Surrogate-model predictions

Compound  Symmetry  Case  Functional  Remark  Result
tetragonal ZrO2  -  interstitial Cr atoms in the +1 charge state  estimated r2SCAN  -  hopping barrier for long-range diffusion 2.17 eV
β-Si3N4  -  Fe on Si's site next to Ti on Si's site  ML-estimated HSE06  shallow levels aren't counted  thermodynamic 0/-1 level above the valence band 1.2 eV
zinc-blende ZnSe  F-43m  Sb on Zn's site next to Y on Zn's site  ML-predicted HSE06  -  binding energy in the neutral charge state 0.87 eV
theta-Al2O3  -  P occupying one Al site adjacent to a single Fe atom replacing Al  ML-HSE06  -  complex binding energy, Fe_Al(-1) + P_Al(-2) → Fe_Al–P_Al(-3) -0.13 eV
HfSiO4  I41/amd  V_O defect adjacent to Ge substituting for Si  estimated HSE06  -  binding energy of the pair in charge state 0 1.45 eV
cubic ZnS  -  nearest-neighbor pair of a B atom occupying a Zn site and substitutional Ag on the Zn sublattice  ML-HSE06  shallow levels aren't counted  ε(+1/0) − E_V 0.32 eV
3C-SiC  -  nearest-neighbour pair of the P-on-Si substitution and a single Ga atom replacing C  ML-estimated HSE06  -  binding energy for all-neutral constituents 2.38 eV
Cu2O  Pn-3m  C_O-Ta_Cu pair  surrogate HSE06  shallow levels aren't counted  E(+1/0) − E_VBM 0.83 eV